Estimates, from a fitted model

For each compound: ML-estimated band gap [electron-volts]; ML-estimated heat of formation [eV/atom]
Hg<sub>0.8</sub>Ga<sub>2.1</sub>Ag<sub>0.08</sub>Li<sub>0.02</sub>Te<sub>4</sub>: 1.16, -0.39
In0.02Ga0.98Sb (space group F-43m): 0.67, -0.21
F<sub>2</sub>GeO<sub>3</sub>Sc<sub>2</sub>: 4.15, -3.4
C<sub>4</sub>O<sub>2</sub>Te: 2.28, -0.11
Zn<sub>0.17</sub>Cd<sub>0.83</sub>S: 2.58, -0.8
F<sub>7</sub>NaTi<sub>2</sub>: 5.14, -3.5
In<sub>2</sub>Se<sub>2.67</sub>Te<sub>0.33</sub> (space group P6<sub>1</sub>): 1.65, -0.61
HfO<sub>7</sub>WZn<sub>2</sub>: 3.68, -2.5
LiGdP4O12: 7.44, -2.8
C<sub>0.95</sub>Si<sub>0.05</sub>: 4.38, 0.01
CdAg2SnS4: 1.82, -0.43
TeZnGa<sub>0.2</sub>In<sub>0.8</sub>As: 1.14, -0.43
LiPb<sub>0.59</sub>Sn<sub>0.41</sub>I<sub>3</sub>: 1.85, -0.9
C<sub>2</sub>NaO<sub>7</sub>Ta: 4.36, -2.1
Co0.94Rh0.06F3: 2.50, -2.1
PAuSe<sub>3.68</sub>S<sub>0.32</sub>: 1.55, -0.11
CuEu3O6Ti: 1.52, -3.0
Ba<sub>3</sub>P<sub>2</sub>Se<sub>9</sub>: 2.27, -1.2
AlCdS<sub>4</sub>Sb (space group Imma): 2.29, -0.80
Cl<sub>6</sub>InNi (space group P-1): 2.42, -1.1
Dy<sub>4</sub>S<sub>4</sub>Se<sub>3</sub>: 1.57, -2.1
As<sub>5</sub>Rb<sub>9</sub>Sn<sub>2</sub>Sr: 0.87, -0.57
K2MgSn3S8: 2.38, -0.9
Nb<sub>2</sub>Cu<sub>0.2</sub>Ni<sub>0.8</sub>O<sub>6</sub>: 2.50, -2.5